Rough figures, taken from calculations and perturbed at random

approximate HSE06 run on 4H-SiC, complex of B at a Si site and Cl replacing a C atom finished: stabilization energy of the pair in B_Si(-1) + Cl_C(+2) → B_Si–Cl_C(+1) = 2.56 eV
approximate HSE06 run on monoclinic HfO2 (P21/c), Mg substituting for Hf paired with an extra Cu atom between lattice sites at nearest-neighbour distance finished: binding energy (positive if they attract) (Mg_Hf(-1) + Cu_i(+2) → Mg_Hf–Cu_i(+1)) = 2.24 eV